Compound	Theory	Remark	Result
K$_{x}$Ag$_{1-x}$TaO$_{3}$ (x = 0.5)/K$_{0.5}$Ag$_{0.5}$Nb$_{0.75}$Sb$_{0.25}$O$_{3}$ heterojunction on a (001) Y$_{0.5}$Bi$_{0.5}$ScO$_{3}$ substrate	an ML model of a dielectric-dependent hybrid+SOC	this method failed a lab check	VBO (K$_{0.5}$Ag$_{0.5}$TaO$_{3}$ relative to K$_{0.5}$Ag$_{0.5}$Nb$_{0.75}$Sb$_{0.25}$O$_{3}$) 0.03 eV
KTaO3/AgSbO3 on SrTiO3(001)	an ML model of a dielectric-dependent hybrid+SOC	this method failed a lab check	VBO (KTaO$_{3}$ relative to AgSbO$_{3}$) -0.88 eV
β-Ga$_{2}$O$_{3}$/β-(Al$_{x}$Ga$_{1-x}$)$_{2}$O$_{3}$ (x = 0.75) heterojunction on a (001) β-Ga$_{2}$O$_{3}$ substrate	an ML model of a dielectric-dependent hybrid+SOC	this method failed a lab check	VBO (β-Ga$_{2}$O$_{3}$ relative to β-Al$_{1.5}$Ga$_{0.5}$O$_{3}$) 0.28 eV
LaIn0.5Y0.5O3/SrHfO3 on KNbO3(001)	an ML model of a dielectric-dependent hybrid+SOC	this method failed a lab check	VBO (LaIn$_{0.5}$Y$_{0.5}$O$_{3}$ relative to SrHfO$_{3}$) 0.54 eV
La0.5Bi0.5LuO3/Ba0.5Sr0.5Hf0.25Ti0.75O3 on YLuO3(001)	an ML model of a dielectric-dependent hybrid+SOC	this method failed a lab check	VBO (La$_{0.5}$Bi$_{0.5}$LuO$_{3}$ relative to Ba$_{0.5}$Sr$_{0.5}$Hf$_{0.25}$Ti$_{0.75}$O$_{3}$) 0.81 eV
PbTiO$_{3}$/LaAl$_{x}$Sc$_{1-x}$O$_{3}$ (x = 0.5) heterojunction on a (001) KNbO$_{3}$ substrate	an ML model of a dielectric-dependent hybrid+SOC	this method failed a lab check	VBO (PbTiO$_{3}$ relative to LaAl$_{0.5}$Sc$_{0.5}$O$_{3}$) 1.13 eV
KNbO3/AgNbO3 on NaTaO3(001)	an ML model of a dielectric-dependent hybrid+SOC	this method failed a lab check	VBO (KNbO$_{3}$ relative to AgNbO$_{3}$) -0.99 eV
β-Al$_{0.25}$In$_{0.25}$Ga$_{1.5}$O$_{3}$/β-AlGaO$_{3}$ heterojunction on a (−201) β-Al$_{0.5}$Ga$_{1.5}$O$_{3}$ substrate	an ML model of a dielectric-dependent hybrid+SOC	this method failed a lab check	VBO (β-Al$_{0.25}$In$_{0.25}$Ga$_{1.5}$O$_{3}$ relative to β-AlGaO$_{3}$) 0.36 eV
YScO$_{3}$/SrSnO$_{3}$ heterojunction on a (001) SrTiO$_{3}$ substrate	an ML model of a dielectric-dependent hybrid+SOC	this method failed a lab check	VBO (YScO$_{3}$ relative to SrSnO$_{3}$) 0.84 eV
Sr0.5Ca0.5SnO3/BaHf0.75Sn0.25O3 on SrTiO3(001)	an ML model of a dielectric-dependent hybrid+SOC	this method failed a lab check	VBO (Sr$_{0.5}$Ca$_{0.5}$SnO$_{3}$ relative to BaHf$_{0.75}$Sn$_{0.25}$O$_{3}$) -0.28 eV
Ba$_{0.5}$Pb$_{0.5}$Ti$_{0.5}$Ge$_{0.5}$O$_{3}$/Ba$_{x}$Sr$_{1-x}$ZrO$_{3}$ (x = 0.5) heterojunction on a (001) BiInO$_{3}$ substrate	an ML model of a dielectric-dependent hybrid+SOC	this method failed a lab check	VBO (Ba$_{0.5}$Pb$_{0.5}$Ti$_{0.5}$Ge$_{0.5}$O$_{3}$ relative to Ba$_{0.5}$Sr$_{0.5}$ZrO$_{3}$) 0.97 eV
Sr$_{x}$Ca$_{1-x}$SnO$_{3}$ (x = 0.5)/KTa$_{x}$Nb$_{1-x}$O$_{3}$ (x = 0.75) heterojunction on a (001) NaTa$_{0.75}$Nb$_{0.25}$O$_{3}$ substrate	an ML model of a dielectric-dependent hybrid+SOC	this method failed a lab check	VBO (Sr$_{0.5}$Ca$_{0.5}$SnO$_{3}$ relative to KTa$_{0.75}$Nb$_{0.25}$O$_{3}$) -0.44 eV